## K9BiP4S16 in P21212
ML-r2SCAN+rVV10 results
remark: without LO-TO splitting
maximum zone-center phonon frequency (no LO-TO splitting): 614 1/cm

## ordered Mg$_{0.125}$Zn$_{0.875}$NiO$_{2}$ in R-3m, #166
ML-r2SCAN+U results
predicted energy band gap: 2.6 eV

## GaAs/Mg$_{0.625}$Zn$_{0.375}$S heterostructure, (001) orientation, at the in-plane lattice constant of GaAs
ML-HSE06 + SOC results
remark: this method failed a lab check
valence band offset (first layer relative to the second layer): 2.1 eV

## InP–a-Ta$_{0.6}$La$_{0.4}$O$_{2.1}$ interface
ML-r2SCAN with hybrid band edges results
remark: a learned potential made the glass; this method failed a lab check
CBO (insulator minus the semiconductor): 2.3 eV

## manganese nitride Mn$_{4}$N$_{3}$ in Imm2, #44
ML-DFT (r2SCAN) results
ω$_{p}$: 2.0 eV

## holmium beryllium sulfide Ho$_{2}$BeS$_{4}$ in Fd-3m, #227
ML-r2SCAN and r2SCAN+rVV10 results
ε$_{s}$: 15

## In0.5625Al0.3125Ga0.125As/Al0.5625Ga0.4375As0.6875Sb0.3125 on AlAs(001)
ML-HSE06 + SOC results
remark: this method failed a lab check
valence band offset (first layer relative to the second layer): -0.2 eV

## Tl$_{3}$Nb on top of a-Al$_{2}$O$_{3}$
ML-DFT (r2SCAN) results
remark: a learned potential made the glass
work of adhesion W$_{ad}$ for rigid separation: 0.3 J/m2

## orthorhombic Rb$_{2}$S$_{3}$(010)/sillenite Bi$_{12}$SiO$_{20}$(100) stack
ML-r2SCAN+rVV10 with HSE06 band edges results
valence band offset (film relative to the substrate): 1.2 eV

## CaAsO3 in Cmcm, Ca and As on each other's sites, charge: 0
ML-r2SCAN+U results
E$_{f}$ (close antisite pair): 2.3 eV

## PbSnO3/Sr0.5Pb0.5ZrO3 on Y0.5Bi0.5ScO3(001)
an ML model of a dielectric-dependent hybrid + SOC results
remark: this method failed a lab check
conduction band offset (second layer relative to the first layer): 1.5 eV

## Sc$_{2}$MnFeSi$_{2}$N in Cm, #8
ML-DFT (r2SCAN) results
G-modulus: 87 GPa